ML-r²SCAN gives HfZrTi2O8 [I-4m2] a maximum shear piezoelectric charge constant of 1.2 pC/N.
ML-r2SCAN+U and HSE06 predicts that Mg2CoSbO6 [P1] has a maximum shear piezoelectric charge constant of 9 pC/N.
ML-r²SCAN gives Ba3Si2Sb2As4 [P2_1] a maximum shear piezoelectric charge constant of 7 pC/N.
ML-r²SCAN gives K2BGaO4 [I-4] a maximum shear piezoelectric charge constant of 14 pC/N.
ML-r2SCAN+U and HSE06 predicts that Li3ScO4 [Pmn2_1] has a maximum shear piezoelectric charge constant of 24 pC/N.
ML-r²SCAN predicts that LiBe2AlS4 [Pmn21] has a maximum shear piezoelectric charge constant of 3.3 pC/N.
ML-r2SCAN and HSE06 predicts that Cd7Cr22S40 [C2] has a maximum shear piezoelectric charge constant of 2.4 pC/N.
ML-r²SCAN predicts that AsO2F [Cc] has a maximum shear piezoelectric charge constant of 11 pC/N.
ML-r²SCAN gives GaSiCN [P3m1] a maximum shear piezoelectric charge constant of 2.4 pC/N.
ML-r²SCAN predicts that Ca2AcTaS6 [Pc] has a maximum shear piezoelectric charge constant of 17 pC/N.
ML-r²SCAN gives BeInRhSeS3 [P1] a maximum shear piezoelectric charge constant of 6 pC/N.
ML-r²SCAN predicts that Sr4Ba3H14 [P-62m] has a maximum shear piezoelectric charge constant of 12 pC/N.
ML-r2SCAN and HSE06 predicts that defect stannite HgGa2S4 has a maximum shear piezoelectric charge constant of 12 pC/N.
ML-r²SCAN gives ordered Zn0.5Mg0.5Se [Pna2_1] a maximum shear piezoelectric charge constant of 7 pC/N.
ML-r²SCAN predicts that NaBSe2 [I-42d] has a maximum shear piezoelectric charge constant of 61 pC/N.
ML-r2SCAN+rVV10 and r2SCAN gives SrCaCdSb2 [Cmc2_1] a maximum shear piezoelectric charge constant of 21 pC/N.
ML-r²SCAN predicts that BaSi4P4 [P1] has a maximum shear piezoelectric charge constant of 7 pC/N.
ML-r²SCAN gives Cu2InAlS4 [I-42m] a maximum shear piezoelectric charge constant of 6 pC/N.
ML-r2SCAN+rVV10 and r2SCAN predicts that Pb15TiSe17 [Pmm2] has a maximum shear piezoelectric charge constant of 18 pC/N.
ML-r²SCAN predicts that MgIn2Si3As4 [I-42d] has a maximum shear piezoelectric charge constant of 1.7 pC/N.
ML-r²SCAN predicts that Gd3InS6 [Cmc2_1] has a maximum shear piezoelectric charge constant of 5 pC/N.
ML-r²SCAN gives RbPbIO6 [P6322] a maximum shear piezoelectric charge constant of 1.2 pC/N.
ML-r2SCAN+rVV10 and r2SCAN gives ZnGaAlSe4 [I-4] a maximum shear piezoelectric charge constant of 2.6 pC/N.
ML-r²SCAN predicts that CaBiAlO4 [I4mm] has a maximum shear piezoelectric charge constant of 43 pC/N.